The following values are all machine-learning estimates of the named functional's results, rather than calculations or measurements. Some random noise has been added.

In this work, the binding energy (positive if they attract) (between neutral defects) for Sc on Ge's site next to Se on Ge's site in zinc-blende SiGe (F-43m, an ordered alloy) at the ML-HSE06 hybrid DFT level is 1.3 eV.
Our ML-r2SCAN meta-GGA estimate of the interface segregation energy for interstitial Pd located at the SiGe (001)/Pb boundary (remark: an idealized interface) is about -1.48 eV.
Density functional theory with ML-HSE06 hybrid DFT puts the binding energy of the complex for neutral pair from neutral constituents (isolated defects minus complex) for substitutional Pt complexed with interstitial Ru in silicon (Si) at 1.3 eV.
Method: ML-HSE06 hybrid DFT; property: binding energy for neutral defects (positive if bound); structure: the Br–vacancy complex (Br_O–V_O) in θ-aluminum(III) oxide; value: about 0.4 eV.
For the complex formed by a missing Se atom and Ga substituting for Zn in cubic ZnSe, the pair binding energy (neutral defects, positive if bound) at the ML-HSE06 hybrid DFT level of theory is 1.5 eV.
